Properties predicted by machine learning for real and hypothetical materials.

With an ML model of a dielectric-dependent hybrid + SOC, we obtain for YAl0.5Sc0.5O3/KNb0.5Sb0.5O3 on YAl0.5Sc0.5O3(001) (remark: this method failed a lab check) a VBO (YAl0.5Sc0.5O3 − KNb0.5Sb0.5O3) of 0.3 eV.